README: all listed values are machine-learned estimates of what the stated method would give and should not be cited as calculations or measurements. Some random noise has been added.

For the neutral-state binding energy for a defect pair in SiGe, ordered as zinc blende (the real alloy is random) with interstitial B next to substitutional Sc on the Ge site, the surrogate HSE06 value is about 4.7 eV.
This section concerns interstitial Ta trapped by a single P2V defect in germanium, whose attachment energy (one extra neutral interstitial joining a neutral cluster, positive if bound) in surrogate HSE06 is about 3.6 eV.
For the complex formed when a single S interstitial joins the vacancy-centred Si4V cluster in germanium (remark: all defects neutral), we find the surrogate HSE06 interstitial-to-cluster binding energy to be 3.7 eV.
Based on surrogate HSE06, the pair binding strength (energy by which the neutral pair lies below its separate neutral constituents) for SiGe (F-43m) with Y occupying one Si site sitting right next to C at an interstitial site is estimated at about 1.7 eV.
For reference, the surrogate HSE06 binding energy for a pair of adjacent defects in Si comprising the Ni_i defect and interstitial Mo (remark: all defects neutral) is about 1.5 eV.
For a pair of adjacent defects in SiGe, ordered as zinc blende (the real alloy is random) comprising Pd at a site normally held by Ge and Ca substituting for Si, surrogate HSE06 gives the pair binding energy (energy of the isolated neutral defects minus that of the neutral pair) as about 1.6 eV.
With surrogate HSE06, the incremental interstitial binding energy for germanium containing Ti at an interstitial site attached to a vacancy whose nearest neighbours include two As (remark: all defects neutral) is about 2.88 eV.
The surrogate HSE06 functional places the pair binding energy (neutral charge states, negative if unbound) for the nearest-neighbour pair of an extra Pt atom between lattice sites and Bi on the Ge sublattice in SiGe (F-43m) at 0.1 eV.
For the neutral-state binding energy of a substitutional H atom directly beside Ba on the Si sublattice in Si (Fd-3m), surrogate HSE06 yields 3.23 eV.
With the surrogate HSE06 functional, the binding energy (cost of moving the two defects far apart, all species neutral) for a defect pair in Si (Fd-3m) with Mo on a host lattice site next to Co substituting for Si works out to 1.4 eV.
In surrogate HSE06, the pair binding energy (neutral charge states, negative if unbound) associated with a pair of adjacent defects in SiGe (F-43m) comprising La at a site normally held by Si and Mn at an interstitial site is 2.2 eV.
The surrogate HSE06 prediction for the cumulative binding energy of a vacancy with one P and three C on neighbouring lattice sites in germanium (remark: all defects neutral) is 2.0 eV.
For a single O interstitial immediately neighbouring Cr on the Si sublattice in Si (Fd-3m), the surrogate HSE06 defect-pair binding energy (all species neutral, positive for attraction) is about 0.72 eV.
Our surrogate HSE06 estimate of the neutral complex binding energy for the first-neighbour pair formed by a single Ta interstitial and Mn on the Si sublattice in silicon is 2.8 eV.
